# Learned estimates of DFT results for possibly hypothetical materials (not calculations)

Q: What does ML-r²SCAN give for Mg3Ta2O8 (010) (Cmmm) (from the bulk band edges)?
A: The E_vac − E_VBM is 7.9 eV.

Task: estimate the ML-r2SCAN+rVV10 result for the (010) surface of Sr3Al2Se6 (C2/c) (from the bulk band edges).
Answer: E_vac − E_VBM 4.2 eV